These calculated values have been blurred a little, so none is exact.

With exchange and correlation described by approximate HSE06, the binding energy of the complex (positive means attraction) for neutral defects for the hydrogen-fluorine pair (H(i)–F(i)) in cubic calcium fluoride is 5.73 eV.
Approximate HSE06 | the oxygen-lithium pair (O(i)–Li(i)) in silicon | binding energy of the complex (positive means attraction) for neutral defects | 0.02 eV
For the fluorine-fluorine pair (FO–FO) in magnesium oxide, approximate HSE06 gives the binding energy of the complex (positive means attraction) for neutral defects as 0.7 eV.
For the binding energy of the complex (positive means attraction) for neutral defects for the phosphorus-boron pair (PC–BSi) in 4H-silicon carbide (remark: B_Si–P_C(0) can rearrange into a lower defect), the approximate HSE06 value is 4.58 eV.
Here the binding energy of the complex (positive means attraction) for neutral defects for the boron-aluminum pair (BGe–AlGe) in germanium is given by approximate HSE06 as about -0.7 eV.
